These calculated values have been blurred a little, so none is exact

4H-SiC (P63mc), interstitial C next to interstitial O
functional: approximate HSE06
E_bind for C_{i}[1-] + O_{i}[0] ⇌ (C_{i}-O_{i})[1-] (energy cost of separating the pair): 2.07 eV

baddeleyite-type HfO2, C_{O}–F_{i} complex
functional: approximate HSE06
remark: the host may rearrange around C_O–F_i(-1); C_O–F_i can rearrange into a lower defect; F_i can rearrange into a lower defect
E_bind for C_{O}[0] + F_{i}[1-] ⇌ (C_{O}-F_{i})[1-] (energy cost of separating the pair): 1.36 eV

monoclinic ZrO2 (P2_1/c), N_{O}–Sc_{Zr} complex
functional: approximate HSE06
(1+/2-) defect level above the top of the valence band: 2.88 eV

HfZrO4 (Pc), Al_{Hf}–Va_{O} complex, modeled as an ordered alloy
functional: approximate HSE06
E_bind for neutral defects (energy cost of separating the pair): 3.67 eV